Estimated by a model fitted to DFT

According to ML-predicted HSE06 hybrid DFT, Fe at the Zr position paired with a Co interstitial in ordered Hf0.5Zr0.5O2 in Pc, #7 (an ordered alloy) has a pair binding energy (Fermi level in the middle of the gap, positive = bound) of 0.96 eV.
At the ML-HSE06 hybrid DFT level, Ga migration by the interstitial mechanism in GeO2 in P42/mnm (rutile, charge +3) shows a migration barrier of 0.29 eV.
According to ML-predicted HSE06 hybrid DFT, Bi at the Si position paired with a Cu interstitial in zinc-blende Si0.5Ge0.5 (an ordered alloy) has a pair binding energy (Fermi level in the middle of the gap, positive = bound) of -0.2 eV.
At the ML-predicted HSE06 hybrid DFT level, diffusion of Zn-site Zr via Zn vacancies in ZnS in F-43m, #216 (zinc-blende, charge state 0) shows a migration barrier of 1.59 eV.
According to ML-estimated r2SCAN meta-GGA, Re diffusing interstitially in MoS2 in P63/mmc, #194 (bulk 2H, charge state +3) has a migration barrier of 1.54 eV.
At the estimated r2SCAN meta-GGA level, Nb diffusing interstitially in Si2N2O in Cmc21, #36 (orthorhombic, charge state +2) shows a migration barrier of 0.92 eV.
According to surrogate HSE06 hybrid DFT, a substitutional Be atom paired with a Cr interstitial in Ge has a pair binding energy (Be_Ge′′ + Cr_i• -> (Be_Ge–Cr_i)′, positive = bound) of 0.9 eV.
According to surrogate r2SCAN meta-GGA, diffusion of Te-site O via Te vacancies in ZnTe (charge state 0) has a migration barrier of 2.03 eV.
At the surrogate HSE06 hybrid DFT level, Be on Al's site next to Sr on Al's site in wurtzite AlN in P63mc shows a pair binding energy (Be_Al′ + Sr_Al′ -> (Be_Al–Sr_Al)′′, positive = bound) of -0.2 eV.
At the estimated HSE06 hybrid DFT level, Pd migration by the interstitial mechanism in Ga2O3 in C2/m (β-phase, charge +1) shows a migration barrier of 0.26 eV.
At the ML-estimated HSE06 hybrid DFT level, Pt diffusing interstitially in BN in P63/mmc, #194 (hexagonal, charge state +2) shows a migration barrier of 0.61 eV.
According to ML-estimated HSE06 hybrid DFT, Sb at the Ti position paired with interstitial Ti in rutile TiO2 has a pair binding energy (Sb_Ti• + Ti_i••• -> (Sb_Ti–Ti_i)••••, positive = bound) of -0.09 eV.